According to ML-r2SCAN+U+rVV10, NiPuCl6 (P-31c) has a Young's modulus of elasticity of 28.4 GPa.